Machine-learning estimates, not calculations

| formula | theory | remark | work of separation [J/m²] |
|---|---|---|---|
| Ru4Si3 (001)/SrMnO3 (100) | ML-r2SCAN+rVV10 | this method failed a lab check: work of separation | 2.9 |
| P-6m2 MoC(11-20) on P42/mnm RuO2(100) | ML-r2SCAN+rVV10 | - | 3.3 |
| P63/mmc V2AlC(0001) on P63/mmc Ti(10-10) | ML-r2SCAN+rVV10 | - | 4.9 |
| CdCN2 (01-12)/rhombohedral GeTe (11-20) | ML-r2SCAN+rVV10 | - | 0.4 |
| Ir (111)/rutile-structured IrO2 (101) interface | ML-r2SCAN+rVV10 | this method has passed no lab check, and failed one on pairs that react | 2.8 |
| Pnma Nb2C(100) on P-3m1 Ti2O(0001) | ML-r2SCAN+rVV10 | - | 4.3 |
| SnO2 (110)/Ba3P14 (010) | ML-r2SCAN+rVV10 | - | 1.3 |
| Re (0001)/RbNdO2 (0001) | ML-r2SCAN+rVV10 | this method failed a lab check: work of separation | 0.5 |
| PtS2 (0001)/hexagonal MoS2 (0001) | ML-r2SCAN+rVV10 | - | 0.3 |
| Ni (100)/YSi (010) | ML-r2SCAN+rVV10 | - | 2.8 |
| MoP (0001)/Hf (10-11) | ML-r2SCAN+rVV10 | - | 5.3 |
| P2/c YTaO4(010) on F-43m BAs(110) | ML-r2SCAN+rVV10 | - | 0.9 |